Values estimated by a neural network for materials that may not exist (not first-principles results).

## ScRbCs₂SbBr₈ (P2₁)
ML-HSE06 results
estimated VBM–CBM gap: 1.71 eV